Estimated by a model fitted to DFT

silicon, +1 state of interstitial Cr by ML-estimated r2SCAN -> diffusion barrier 0.75 eV
rutile TiO2, Mo replacing a Ti atom paired with W replacing a Ti atom by surrogate HSE06 -> neutral-state association energy 0.08 eV
β-Ga2O3, In_Ga-Li_i pair by estimated HSE06 -> pair binding energy for a Fermi level at mid-gap 0.03 eV
β-Si3N4, nearest-neighbor pair of interstitial H and interstitial Fe by ML-estimated HSE06 -> binding energy (positive if they attract) (Fe_i(+1) + H_i(+1) → Fe_i–H_i(+2)) -0.57 eV
zinc-blende ZnTe, diffusing Pt interstitials carrying total charge 0 by surrogate HSE06 -> migration barrier 0.64 eV
CdTe in F-43m, interstitial bromine diffusion, zinc-blende, charge +1 by ML-r2SCAN -> migration barrier 0.56 eV
rutile SnO2 in P42/mnm, Mn interstitial beside a F atom occupying an O site by ML-HSE06 -> binding energy (positive if they attract) (F_O(+1) + Mn_i(+3) → F_O–Mn_i(+4)) -1.03 eV
alpha-SnO, Si replacing an O atom next to a Zr atom occupying a Sn site by estimated HSE06 -> binding energy (positive if they attract) (Si_O(+4) + Zr_Sn(0) → Si_O–Zr_Sn(+4)) 0.45 eV
AlAs in F-43m, -2 state of O_int, zinc-blende by estimated r2SCAN -> long-range migration barrier 2.15 eV
monoclinic ZrO2 in P21/c, complex of As in place of one O atom and substitutional In on the Zr sublattice by ML-estimated HSE06 (remark: shallow levels aren't counted) -> +1/0 transition level relative to the CBM (downward) 2.68 eV
2H-WSe2, In_W substitutional defect directly beside a single Nb atom replacing W by surrogate HSE06 (remark: shallow levels aren't counted) -> transition level above valence band (-1/-2) 0.68 eV
SiO2 in P3221, copper migration by the interstitial mechanism, α-quartz, charge 0 by surrogate r2SCAN -> energy barrier for diffusion (excluding formation) 0.13 eV
monoclinic HfO2, Nb on Hf's site next to Zr on Hf's site by surrogate HSE06 -> binding energy of the complex formed via Nb_Hf(-1) + Zr_Hf(0) → Nb_Hf–Zr_Hf(-1) 0.02 eV
3C-SiC in F-43m, magnesium atom occupying a carbon site next to molybdenum at a silicon site by ML-HSE06 -> binding energy (positive if they attract) (Mg_C(-1) + Mo_Si(0) → Mg_C–Mo_Si(-1)) 2.18 eV
α-Al2O3, W on the Al sublattice directly beside a single Ti atom replacing Al by ML-HSE06 (remark: shallow levels aren't counted) -> ε(0/-1) above the valence band maximum 5.99 eV
hafnon, HfSiO4, La_Hf substitution paired with rhenium at a hafnium site by surrogate HSE06 -> reaction energy gain for La_Hf(-1) + Re_Hf(0) → La_Hf–Re_Hf(-1) 0.15 eV
bixbyite In2O3, C_i defect immediately neighbouring Al on the In sublattice by estimated HSE06 (remark: shallow levels aren't counted) -> ε(+4/+2) above the valence band maximum 1.83 eV
bixbyite Y2O3, V_Y-Na_i pair by ML-predicted HSE06 -> binding energy in the neutral charge state 5.14 eV
zinc-blende ZnSe, one Co atom in an interstitial position as a nearest neighbour of the H interstitial by ML-estimated HSE06 -> defect-pair binding energy for Co_i(+1) + H_i(-1) → Co_i–H_i(0) 0.94 eV
InP, interstitially diffusing Ni in the 0 charge state, zinc-blende by ML-predicted r2SCAN -> migration barrier 0.74 eV
BN in F-43m, Mg_B-Ti_B complex by ML-estimated HSE06 (remark: shallow levels aren't counted) -> charge transition level (+1/0) below the conduction band minimum 5.54 eV
zinc-blende GaAs in F-43m, single Cr interstitial in the first coordination shell of Ga occupying one As site by estimated HSE06 -> binding energy (positive if they attract) (between neutral defects) 2.06 eV
In0.5Ga0.5As, with In and Ga in alternate (001) planes (the real alloy is mostly random), Si-on-In substitution directly beside Na substituting for In by ML-predicted HSE06 (remark: shallow levels aren't counted) -> thermodynamic charge transition level (0/-1) from the valence band 0.02 eV
fluorite CaF₂, complex of an interstitial vanadium atom and interstitial Ca by ML-predicted HSE -> association energy (energy cost of separating the pair) for (Caᵢ-vanadiumᵢ)⁴⁺ formed from Caᵢ²⁺ + vanadiumᵢ²⁺ -1.4 eV